compound	space group	functional	static dielectric constant
CoSi7AgGe7S23	P21/c	ML-DFT-r2SCAN	10.3
Ga4SiTe4	I-4	ML-HSEsol	12.3
NbAlP2Pb3O12	P1	ML-DFT-r2SCAN	24.7
NaCl-type NaI	-	ML-r2SCAN and r2SCAN+rVV10	6.42
NbZr3Ca23RbO32	Fmm2	ML-r2SCAN0	12.9
WMn2O4	C2/c	ML-r2SCAN+U and HSE06	15.6
TiPbO4	C2/c	ML-DFT-r2SCAN	32.7
PbClF	Pna21	ML-DFT-r2SCAN	39.9
Y5Si2Mo2RhO19	P42/mmc	ML-DFT-r2SCAN	20.2
Mg2ScOsO6	P21/c	ML-r2SCAN and HSE06	21.7
TaCaK2As3	P-1	ML-HSEsol	10.9
Cu2Si10HgTe3Se4	Cm	ML-DFT-r2SCAN	13.1
RhNiSr2O6	I4/m	ML-r2SCAN+U and PBEsol+U	29.5
Zn2O(OH)2	P-3m1	ML-r2SCAN+D4	11.1
BaCa12MnSb9Au3	P-1	ML-DFT-HSE06	19.0
Sr6Te3Se2S	P21/m	ML-r2SCAN+rVV10	10.8
ZrSr2GeO6	Fm-3m	ML-DFT-r2SCAN	26.9
Sn2ZrS6	P42/nmc	ML-DFT-HSE06	15.2
ZrGe2Se4O2	I-43m	ML-DFT-r2SCAN	9.7
Nb6Mg6Sb3P3O29	P-31c	ML-DFT-r2SCAN	19.0
C6H4AgN3O3	P-1	ML-r2SCAN and r2SCAN+rVV10	5.24
AgBaPoF	P4/nmm	ML-r2SCAN and r2SCAN+rVV10	14.5
ordered Rb1.5Na0.5WO4	P-3m1	ML-r2SCAN+U and HSE06	8.0
YMgCN3	R3m	ML-DFT-r2SCAN	13.0